Machine-learning estimates, not calculations

When cubic hafnium dodecaboride (100) on top of tetragonal iron platinum (100) is calculated with ML-r2SCAN+rVV10, the work of separation is 4.66 J/m².

When hexagonal yttrium disilicide (10-10) on top of 3C-Ag(111) is calculated with ML-r2SCAN+rVV10, the work of separation is 1.76 J/m².